Estimates, from a fitted model

Columns: ML-estimated melting point [K]; ML-estimated formation enthalpy [eV per atom]; ML-estimated bulk modulus [GPa]
orthorhombic BaCO2 [Imma]: 1347, -2.24, 54
intermetallic CeRh6: 1992, -0.30, 197
Br9Eu2Gd3I4: 962, -2.07, 21.2
S7Sn2: 815, -0.40, 25.9
CsIIn2Se3: 1004, -0.93, 15.2
KO6ReSi: 1100, -2.20, 52
ZrCu2Bi [Fm-3m]: 1383, -0.30, 106
zinc palladium nickel fluoride ZnPd3NiF10: 1058, -1.92, 88
cubic cadmium sulfide Cd2S [Pn-3m]: 966, -0.38, 47.3
Tl3S3Ge: 697, -0.43, 20.8
calcium titanium copper oxide CaTiCuO4: 1673, -2.67, 129
Br3I: 340, -0.16, 8.6
Ba2CuS2O9: 1211, -2.23, 51
calcium molybdenum fluoride CaMoF6: 1076, -3.20, 18.2
YbIn2: 1262, -0.50, 52
rhenium tetrabromide (ReBr4): 582, -0.47, 13.4
LaO [Pm-3m]: 2655, -3.12, 130
lutetium nickel nitride LuNiN2: 1805, -0.94, 174
La0.7Ca3.3Bi3: 1672, -1.04, 40.1
Cu3O: 1303, -0.35, 110
S0.79Te0.21: 502, -0.01, 13.6
caesium selenide (Cs2Se): 919, -1.32, 13.8
cubic cadmium barium fluoride Cd0.8Ba0.2F2 [Fm-3m]: 1278, -2.79, 80
cubic intermetallic ScW2 [Fd-3m]: 2714, -0.03, 198